Neither calculated nor measured, every value below is a machine-learned model's estimate of what the named method would find. Some random noise has been added.

Q: What is the ML-estimated r2SCAN relaxed work of separation (impurity left on the energetically preferred surface) for an overlayer of Ni(111) on scheelite-type SrMoO4(001) with 3.4 sulfur atoms per square nanometre at the buried interface (remark: not checked against measurements)? A: 0.1 J m-2.
The value we adopt for the ML-estimated r2SCAN segregation energy (minimum dopant energy over interface sites minus its energy within the semiconductor) of an extra tantalum atom between lattice sites at the buried interface of BaGe6-covered Si(110) (remark: an idealized interface) is about -1.1 eV.
Estimated pairing energy (neutral pair from neutral constituents, positive = bound) for the N–Nb complex (N_Si–Nbᵢ) in Si (ML-estimated HSE06): 1.5 eV.
In ML-estimated r2SCAN, the segregation energy (negative when the best interface site is more stable than a site inside the semiconductor) associated with a substitutional zinc atom at the interface that Si(100) forms with Be5Au (relaxed from COD 1510596) (remark: an idealized interface) is -2.1 eV.
For the V(Zn)–H(i) pair in cubic ZnS, the ML-estimated HSE06 binding energy (positive if they attract) (between neutral defects) is 4.6 eV.
The table lists the ML-estimated HSE06 binding energy (positive if they attract) (between neutral defects) for P on F's site next to Sn on Ca's site in CaF2 (Fm-3m) as 5.8 eV.
Evaluating the E<sub>bind</sub> (neutral pair from neutral constituents, energy released on pairing) for Se on O's site next to interstitial Zr in monoclinic ZrO2 (P21/c) with ML-estimated HSE06 gives 0.38 eV.
At the ML-estimated HSE06 level, the binding energy (positive if they attract) (between neutral defects) for the Si(Ge)-Ruᵢ associate in diamond-cubic germanium (Fd3̄m) is 0.5 eV.
ML-estimated HSE06 puts the stepwise interstitial binding energy for the tungsten interstitial held at a vacant site bordered by four N in substitutional positions in Si (remark: all defects neutral) at about -0.39 eV.
Here the work of separation for the interface between Au(111) and rock salt-type KCl(001) containing 8.6 atoms/nm² of chlorine (remark: this method failed a lab check: a work of adhesion's change between two substrates) is given by ML-estimated r2SCAN+rVV10 as about 0.4 J m-2.
For interstitial Mo next to interstitial W in α-Al2O3 (R-3c), the ML-estimated HSE06 E_bind for neutral defects (energy cost of separating the pair) is 0.7 eV.
